Surrogate-model predictions for materials that may not exist:

YGa<sub>0.75</sub>Lu<sub>0.25</sub>O<sub>3</sub>/LaScO<sub>3</sub>, strained to NdGaO<sub>3</sub> (001)
functional: an ML model of a dielectric-dependent hybrid + SOC
remark: this method failed a lab check
E<sub>c</sub>(LaScO<sub>3</sub>) - E<sub>c</sub>(YGa<sub>0.75</sub>Lu<sub>0.25</sub>O<sub>3</sub>): 0.0 eV